Learned estimates of DFT results.

ML-r²SCAN run on SrBiTi2O6 [Fm-3m] finished: formation energy from the elements = -2.81 eV per atom